Task: estimate the ML-r²SCAN+rVV10 with HSE06 band edges result for the BeAl2O4(100)/Rh(111) interface.
Answer: barrier height ΦBn 5.60 eV

Q: What does ML-r²SCAN+rVV10 with HSE06 band edges give for the LiYF4(112)/Ti(0001) interface?
A: The barrier height ΦBn is 3.20 eV.